{"compound": "a-B58N35H7 (density 3.092 g/cm³)", "method": "ML-r²SCAN+rVV10", "remark": "a learned potential made the glass", "Young's modulus E [GPa]": 581}
{"compound": "Ga6Se10Sr", "space_group": "C2, #5", "method": "ML-r²SCAN+rVV10", "estimated energy band gap [eV]": 2.1}